Learned estimates of DFT results for materials that may not exist (not first-principles results).

Calculations on a tetragonal LaPd<sub>2</sub>B<sub>2</sub>C(110) slab (I4/mmm) with ML-RPBE yield an energy of oxygen adsorption with the revised Perdew–Burke–Ernzerhof (RPBE) functional of -1.23 eV.
With ML-DFT (r2SCAN), we obtain for a tetragonal YNbRu<sub>4</sub>Sn<sub>2</sub>(110) slab (P4/mmm) a r2SCAN-calculated sulfur adsorption energy ΔE_S of -2.82 eV.
With ML-RPBE, we obtain for the (112) PrAl₂AgBi surface (P4/nmm) an energy of oxygen adsorption with the revised Perdew–Burke–Ernzerhof (RPBE) functional of -1.69 eV.
With ML-DFT (r2SCAN), we obtain for the (130) surface of LiBe4P3 (Cmcm) a r2SCAN-calculated fluorine adsorption energy ΔE_F of -0.84 eV.
Calculations on a tetragonal Sn<sub>3</sub>O<sub>2</sub>(001) slab (P4/nmm) with ML-RPBE yield an energy of nitrogen adsorption with the revised Perdew–Burke–Ernzerhof (RPBE) functional of 1.35 eV.
With ML-DFT (r2SCAN), we obtain for a hexagonal LaPd<sub>4</sub>Ge<sub>6</sub>(20-21) slab (P-6m2) a ΔE_CO* (r2SCAN) of -0.86 eV.
With an ML model of the study of adsorption in HSE06+D4 (starting from r2SCAN's structures), we obtain for the (112) surface of La23Pd5Se34 (I41/amd) a HSE06-D4 adsorption energy of CO of -1.31 eV.
Calculations on a rhombohedral La<sub>2</sub>MgTiO<sub>6</sub>(41-50) slab (R-3) with an ML model of the study of adsorption in HSE06+D4 (starting from r2SCAN's structures) yield an energy change on fluorine adsorption using the HSE06 hybrid functional with Grimme's D4 dispersion of 0.34 eV.
With ML-DFT (r2SCAN), we obtain for a monoclinic Pd<sub>8</sub>Rh<sub>2</sub>P(100) slab (C2/m) a r2SCAN-calculated hydrogen adsorption energy ΔE_H of -0.58 eV.
With ML-RPBE, we obtain for a trigonal Hf<sub>3</sub>Ge<sub>5</sub>Si(0001) slab (P3m1) a RPBE adsorption energy of CO of -0.59 eV.
With ML-DFT (r2SCAN), we obtain for the (001) surface of Pt8Si5V3Te8 (P1) a r2SCAN-calculated hydrogen adsorption energy ΔE_H of -0.26 eV.
Calculations on an orthorhombic Mo<sub>6</sub>Ge<sub>5</sub>(010) slab (Ibam) with ML-BEEF-vdW, on RPBE's structures yield an adsorption energy ΔE_O calculated with the BEEF-vdW functional of -0.80 eV.
Calculations on a cubic WN<sub>2</sub>(111) slab (Fm-3m) with an ML model of the study of adsorption in HSE06 (starting from r2SCAN+rVV10's structures) yield a DFT-HSE06 adsorption energy of atomic hydrogen of -0.87 eV.
With ML-DFT (r2SCAN), we obtain for a cubic AuBiP(201) slab (P2<sub>1</sub>3) a r2SCAN-calculated hydrogen adsorption energy ΔE_H of -0.24 eV.
Calculations on a hexagonal YScO<sub>3</sub>(11-20) slab (P6<sub>3</sub>cm) with an ML model of the study of adsorption in HSE06+D4 (starting from r2SCAN's structures) yield an energy change on fluorine adsorption using the HSE06 hybrid functional with Grimme's D4 dispersion of 0.67 eV.
Calculations on a monoclinic CsCu<sub>5</sub>Se<sub>8</sub>(10-1) slab (C2/m) with an ML model of the study of adsorption in HSE06 (starting from r2SCAN's structures) yield a DFT-HSE06 adsorption energy of atomic chlorine of 0.20 eV.
With ML-RPBE, we obtain for a tetragonal YFe<sub>4</sub>Mn<sub>2</sub>(110) slab (P-4m2) a RPBE adsorption energy of CO of -1.87 eV.
With ML-RPBE, we obtain for an orthorhombic CrPt<sub>23</sub>Rh<sub>8</sub>(010) slab (Amm2) an energy of oxygen adsorption with the revised Perdew–Burke–Ernzerhof (RPBE) functional of 0.75 eV.
Calculations on the (110) surface of HfPtZn2 (F-43m) with ML-RPBE yield an energy of nitrogen adsorption with the revised Perdew–Burke–Ernzerhof (RPBE) functional of -1.58 eV.
With ML-RPBE, we obtain for a cubic TaRh<sub>31</sub>(210) slab (Pm-3m) an energy of nitrogen adsorption with the revised Perdew–Burke–Ernzerhof (RPBE) functional of -0.47 eV.
With an ML model of the study of adsorption in HSE06+D4 (starting from r2SCAN's structures), we obtain for a triclinic Ta<sub>7</sub>VO<sub>20</sub>(-123) slab (P1) a HSE06-D4 adsorption energy of OH of 1.00 eV.
Calculations on an orthorhombic TiCrB<sub>2</sub>(100) slab (Amm2) with ML-RPBE yield an energy of hydrogen adsorption with the revised Perdew–Burke–Ernzerhof (RPBE) functional of -0.95 eV.
With an ML model of the study of adsorption in HSE06 (starting from r2SCAN's structures), we obtain for a tetragonal Zr<sub>4</sub>BSeN(101) slab (I4/mmm) a DFT-HSE06 adsorption energy of atomic chlorine of -2.94 eV.
Calculations on a tetragonal MnZnAl<sub>14</sub>(111) slab (I4/mmm) with ML-RPBE yield an energy of hydrogen adsorption with the revised Perdew–Burke–Ernzerhof (RPBE) functional of 0.05 eV.
Calculations on a cubic Cr<sub>3</sub>Ga<sub>2</sub>N(110) slab (P4<sub>1</sub>32) with ML-RPBE yield an energy of hydrogen adsorption with the revised Perdew–Burke–Ernzerhof (RPBE) functional of -0.48 eV.
Calculations on a cubic ScNiAs<sub>3</sub>(211) slab (Im-3) with ML-BEEF-vdW, on RPBE's structures yield an adsorption energy ΔE_H calculated with the BEEF-vdW functional of 0.03 eV.
With an ML model of the study of adsorption in HSE06 (starting from r2SCAN's structures), we obtain for a rhombohedral Ta<sub>2</sub>W<sub>2</sub>O<sub>11</sub>(0001) slab (R-3m) a HSE06 adsorption energy of CO of -0.19 eV.
Calculations on a monoclinic ordered Li<sub>2</sub>Te<sub>0.5</sub>S<sub>0.5</sub>(010) slab (Cm) with ML-RPBE yield an energy of oxygen adsorption with the revised Perdew–Burke–Ernzerhof (RPBE) functional of 0.91 eV.
Calculations on a cubic Y<sub>6</sub>Hf<sub>12</sub>Ge<sub>11</sub>C<sub>6</sub>(211) slab (Im-3m) with ML-RPBE yield an energy of hydrogen adsorption with the revised Perdew–Burke–Ernzerhof (RPBE) functional of -0.99 eV.
Calculations on a hexagonal Ti<sub>7</sub>NbN<sub>8</sub>(10-10) slab (P6<sub>3</sub>/mmc) with ML-DFT (r2SCAN) yield a r2SCAN-calculated hydrogen adsorption energy ΔE_H of -0.90 eV.
Calculations on a rhombohedral Hf<sub>2</sub>TiFe<sub>8</sub>Al(0001) slab (R3m) with ML-RPBE yield an energy of oxygen adsorption with the revised Perdew–Burke–Ernzerhof (RPBE) functional of -1.49 eV.
With ML-RPBE, we obtain for the (11-20) surface of Y5Al3Zn4Ag6 (R-3m) an energy of hydrogen adsorption with the revised Perdew–Burke–Ernzerhof (RPBE) functional of -0.64 eV.